At the ML-r²SCAN+rVV10 level, double-layer AcS3 (remark: this method failed a lab check) shows a W_sep of 0.30 J m-2.
According to ML-r²SCAN+rVV10, double-layer Zn2Al2Se5 (remark: this method failed a lab check) has a W_sep of 0.30 J m-2.
According to ML-r²SCAN+rVV10, bilayer Ti2PSe2 (remark: this method failed a lab check) has a W_sep of 0.37 J m-2.
According to ML-r²SCAN+rVV10, bilayer YTe2Se (remark: this method failed a lab check) has a W_sep of 0.39 J m-2.
According to ML-r²SCAN+rVV10, double-layer Sc2Te2Se (remark: this method failed a lab check) has a W_sep of 0.29 J m-2.
According to ML-r²SCAN+rVV10, double-layer NiGa2S4 (remark: this method failed a lab check) has a W_sep of 0.27 J m-2.
According to ML-r²SCAN+rVV10, bilayer AlPS4 (remark: this method failed a lab check) has a W_sep of 0.20 J m-2.
According to ML-r²SCAN+rVV10, double-layer CrO2F2 (remark: this method failed a lab check) has a W_sep of 0.25 J m-2.
At the ML-r²SCAN+rVV10 level, double-layer MgIn2Se4 (remark: this method failed a lab check) shows a W_sep of 0.26 J m-2.
At the ML-r²SCAN+rVV10 level, double-layer TaBi2S2 (remark: this method failed a lab check) shows a W_sep of 0.37 J m-2.
According to ML-r²SCAN+rVV10, double-layer Th2PSe2 (remark: this method failed a lab check) has a W_sep of 0.29 J m-2.
At the ML-r²SCAN+rVV10 level, bilayer PdTeO3 (remark: this method failed a lab check) shows a W_sep of 0.56 J m-2.